niobium carbide (100)/1L-PbI2 by ML-r²SCAN+rVV10 → unrelaxed work of adhesion 0.35 J m-2
trigonal TlNiInCl6 (P312) by ML-r²SCAN+U+rVV10 → average electron effective mass 10.2 m₀